Estimated by a model fitted to DFT

With surrogate r²SCAN+rVV10, we obtain for a film of cubic GaAs(111)A on hexagonal TlInS$_{2}$(0001) an ideal work of separation of 0.3 J/m^2.
With surrogate r²SCAN+rVV10, we obtain for a film of trigonal Si$_{3}$N$_{4}$(10$\bar{1}$0) on monoclinic LaTaO$_{4}$(001) an ideal work of separation of 2.9 J/m^2.
With surrogate r²SCAN+rVV10, we obtain for a film of C15 YRh$_{2}$(110) on fcc Rh(110) an ideal work of separation of 4.9 J/m^2.
With surrogate r²SCAN+rVV10, we obtain for a film of cubic La(111) on cubic FeCo(110) an ideal work of separation of 3.4 J/m^2.
Calculations on a film of cubic LaMg$_{2}$(111) on tetragonal WSi$_{2}$(110) with surrogate r²SCAN+rVV10 yield an ideal work of separation of 2.8 J/m^2.
Calculations on a film of InSe(0001) [P$\bar{6}$m2] on orthorhombic AgCuS(100) with surrogate r²SCAN+rVV10 yield an ideal work of separation of 0.2 J/m^2.
With surrogate r²SCAN+rVV10, we obtain for a film of tetragonal NbP(001) on HfO$_{2}$(001) [Pbca] (remark: this method failed a lab check: work of separation) an ideal work of separation of 2.4 J/m^2.
With surrogate r²SCAN+rVV10, we obtain for a film of trigonal HfTe$_{2}$(0001) on C15 YPt$_{2}$(111) an ideal work of separation of 1.3 J/m^2.
With surrogate r²SCAN+rVV10, we obtain for a film of body-centered tetragonal In(001) on rhombohedral InF$_{3}$(11$\bar{2}$0) (remark: this method failed a lab check: work of separation) an ideal work of separation of 0.6 J/m^2.
With surrogate r²SCAN+rVV10, we obtain for a film of tetragonal ZnGeP$_{2}$(110) on half-Heusler DyNiSb(110) an ideal work of separation of 1.7 J/m^2.
Calculations on I4/mmm WSi2(001) on Cmc21 WP2(021) with surrogate r²SCAN+rVV10 yield an ideal work of separation of 2.2 J/m^2.
With surrogate r²SCAN+rVV10, we obtain for Y(0001)/orthorhombic perovskite-type LaScO$_{3}$(001) (remark: this method failed a lab check: a work of adhesion's change between two substrates) an ideal work of separation of 2 J/m^2.
With surrogate r²SCAN+rVV10, we obtain for a film of orthorhombic Cu$_{2}$SnTe$_{3}$(010) on cubic NbRuSb(110) (remark: this method failed a lab check: work of separation) an ideal work of separation of 2.1 J/m^2.
With surrogate r²SCAN+rVV10, we obtain for Pnma Pt2Ge3(100) on P-6m2 MoP(10-11) an ideal work of separation of 2.9 J/m^2.
Calculations on NiAl(110)/B-terminated aluminium diboride-type MgB$_{2}$(10$\bar{1}$4) with surrogate r²SCAN+rVV10 (remark: this method has passed no lab check, and failed one on pairs that react) yield an ideal work of separation of 2.2 J/m^2.
With surrogate r²SCAN+rVV10, we obtain for a film of tetragonal MnAl(201) on hexagonal WC(11$\bar{2}$0) an ideal work of separation of 3.8 J/m^2.